Machine-learning estimates, not calculations

Calculations on CoAl (110) (Pm-3m)/La2BiO2 (101) (I4/mmm) with surrogate r2SCAN+rVV10 yield a work of separation of 1.8 J/m².
With surrogate r2SCAN+rVV10, we obtain for CdTe (100) (F-43m)/Na3OCl (110) (Pm-3m) a work of separation of 0.77 J/m².